Machine-learning estimates, not calculations

| Formula | Space group | Case | Functional | Result |
|---|---|---|---|---|
| In0.5Ga0.5As, with In and Ga in alternate (001) planes (the real alloy is mostly random) | - | nearest-neighbour configuration of a single Al atom replacing In and Cr at an interstitial site | ML-HSE06 | complex binding energy for total charge +2 0.04 eV |
| α-quartz SiO2 | - | interstitial H next to interstitial Cu | ML-estimated HSE06 | binding energy of the +2 complex -1.08 eV |
| HfZrO4 | Pc | barium at a hafnium site paired with tungsten replacing a hafnium atom, an ordered alloy | ML-HSE06 | energy gain upon Ba_Hf(-2) + W_Hf(-1) → Ba_Hf–W_Hf(-3) -0.13 eV |
| monoclinic HfO2 | - | Zr at a Hf site beside substitutional Cd on the Hf sublattice | estimated HSE06 | binding energy of the pair in charge state +1 0.05 eV |